Surrogate-model predictions

We ran ML-estimated HSE on the H_{i}–P_{Si} center in α-quartz silicon(IV) oxide and found that its binding energy (positive if they attract) (between neutral defects) is 4.17 eV.
When the Li_{i}–Zn_{Ti} center in rutile (titanium(IV) oxide) is calculated with ML-estimated HSE, the binding energy (positive if they attract) (between neutral defects) is 3.02 eV.
When Ta on Ga's site next to interstitial Ga in beta-Ga2O3 (C2/m) is calculated with ML-predicted HSE (remark: shallow levels aren't counted), the transition level above valence band (+3/+1) is 3.52 eV.
When the Ni_{i}–Cl_{As} center in zinc blende gallium monoarsenide is calculated with ML-HSE (remark: shallow levels aren't counted), the transition level above valence band (+2/0) is 0.89 eV.
When the La_{Hf}–Be_{Hf} center in o-hafnium(IV) oxide (Pca2_1, no. 29) is calculated with ML-predicted HSE, the binding energy (positive if they attract) (between neutral defects) is 1.76 eV.
When Na on Ga's site next to interstitial Li in CuAu-I ordered InGaAs2 (P-4m2) (an ordered alloy) is calculated with surrogate HSE, the binding energy (positive if they attract) (Na_Ga(-2) + Li_i(+1) → Na_Ga–Li_i(-1)) is 0.8 eV.
We ran ML-predicted HSE on the Ni_{Sc}–N_{O} center in bixbyite scandium sesquioxide and found that its binding energy (positive if they attract) (between neutral defects) is 1.74 eV.
When Mg on Hf's site next to interstitial O in HfZrO4 (Pc) (an ordered alloy) is calculated with estimated HSE (remark: shallow levels aren't counted), the transition level above valence band (-2/-4) is 2.63 eV.
When the Cu_{Si}–Al_{Si} center in 4H-carborundum is calculated with ML-HSE (remark: shallow levels aren't counted), the transition level above valence band (0/-1) is 0.38 eV.
We ran ML-estimated HSE on Nb on Zn's site next to P on Se's site in zinc-blende ZnSe (F-43m) and found that its binding energy (positive if they attract) (Fermi level at mid-gap) is 0.76 eV.
When the V_{W}–Sc_{W} center in 2H-tungsten(IV) sulfide (P6_3/mmc, no. 194) is calculated with ML-HSE (remark: shallow levels aren't counted), the transition level above valence band (-1/-2) is 0.63 eV.
When W on Al's site next to W on Al's site in theta-Al2O3 (C2/m) is calculated with surrogate HSE, the binding energy (positive if they attract) (W_Al(+1) + W_Al(+2) → W_Al–W_Al(+3)) is -0.69 eV.
We ran ML-predicted HSE on the Ga_{Si}–Ag_{Si} center in beta-trisilicon tetranitride (remark: shallow levels aren't counted) and found that its transition level above valence band (0/-1) is 0.82 eV.
We ran estimated HSE on Li on Ga's site next to Te on N's site in wurtzite GaN (P63mc) (remark: shallow levels aren't counted) and found that its transition level above valence band (+2/+1) is 0.85 eV.
We ran ML-estimated r²SCAN on Ba migration by the vacancy mechanism in Y2O3 (Ia-3) (bixbyite, on Y's site, paired with a vacancy of Y, charge -4) and found that its migration barrier is 2.67 eV.
We ran estimated HSE on B on Si's site next to interstitial Be in diamond cubic Si (Fd-3m) (remark: shallow levels aren't counted) and found that its transition level above valence band (+1/0) is 0.95 eV.
When the I_{N}–F_{N} center in cubic boron nitride is calculated with ML-HSE, the binding energy (positive if they attract) (between neutral defects) is 2.86 eV.
When Be on Al's site next to Fe on Al's site in wurtzite AlN (P63mc) is calculated with ML-HSE, the binding energy (positive if they attract) (Be_Al(-1) + Fe_Al(0) → Be_Al–Fe_Al(-1)) is 0.11 eV.
When Ca migration by the vacancy mechanism in GeO2 (P42/mnm) (rutile, on Ge's site, paired with a vacancy of Ge, charge -6) is calculated with ML-estimated r²SCAN, the migration barrier is 2.49 eV.
When Co hopping between interstitial positions in zircon-type hafnium(IV) silicate (q = +2) is calculated with ML-estimated r²SCAN, the migration barrier is 0.61 eV.
We ran ML-HSE on the As_{Zn}–Ag_{Zn} center in wurtzite zinc monoxide (remark: shallow levels aren't counted) and found that its transition level above valence band (+1/0) is 1.9 eV.
When Pt hopping between interstitial positions in tetragonal zirconium(IV) oxide (q = 0) is calculated with surrogate r²SCAN, the migration barrier is 1.52 eV.
We ran ML-estimated HSE on Fe hopping between interstitial positions in cuprite red copper oxide (q = +3) and found that its migration barrier is 0.65 eV.
We ran surrogate HSE on the Na_{i}–C_{i} center in diamond-cubic germanium (Fd-3m, no. 227) and found that its binding energy (positive if they attract) (C_i(0) + Na_i(+1) → C_i–Na_i(+1)) is 0.59 eV.